Estimated by a model fitted to DFT

Crystal; Functional; Remark; Ideal work of separation (W_sep) [J m-2]
cubic AlAs(111)A covered by cubic CdS(111)A; ML-predicted r2SCAN+rVV10; -; 1.39
trigonal TiS2(0001) covered by rhombohedral CuInO2(01-12); ML-predicted r2SCAN+rVV10; -; 0.68
tetragonal SrO2(001) covered by monoclinic ZnV2O6(201); ML-predicted r2SCAN+rVV10; -; 0.46
Pm-3m LaMg(110) on Pbam PbZrO3(001); ML-predicted r2SCAN+rVV10; this method failed a lab check: work of separation; 1.56